Estimates for ideal, clean interfaces

1. cubic LaH2(110) grown on cubic Ca3SnO(110): ML-estimated r2SCAN+rVV10 (remark: this method failed a lab check: work of separation) ideal work of separation (W_sep) 1.26 J/m²
2. cubic ZrIr3(110) grown on tetragonal CuAu(001): ML-estimated r2SCAN+rVV10 ideal work of separation (W_sep) 4.64 J/m²
3. α2-Ti3Al(20-21) grown on tetragonal InGaAs2(100) [zincblende (110)]: ML-estimated r2SCAN+rVV10 (remark: this method failed a lab check: work of separation) ideal work of separation (W_sep) 2.43 J/m²
4. 1T-PdTe2(0001) grown on cubic LiCl(100): ML-estimated r2SCAN+rVV10 (remark: this method failed a lab check: work of separation) ideal work of separation (W_sep) 0.23 J/m²
5. monoclinic Nb2O5(111) grown on tetragonal Sr2ZnN2(110): ML-estimated r2SCAN+rVV10 ideal work of separation (W_sep) 1.76 J/m²
6. fcc Au(110) grown on hexagonal ScB2(11-20): ML-estimated r2SCAN+rVV10 ideal work of separation (W_sep) 3.07 J/m²
7. quartz-type GeO2(0001)/Pb(001) interface: ML-estimated r2SCAN+rVV10 (remark: this method failed a lab check: a work of adhesion's change between two substrates) separation work 0.38 J/m²
8. hexagonal MoN(10-10) grown on defect chalcopyrite ZnAl2Se4(001): ML-estimated r2SCAN+rVV10 (remark: this method failed a lab check: work of separation) ideal work of separation (W_sep) 0.97 J/m²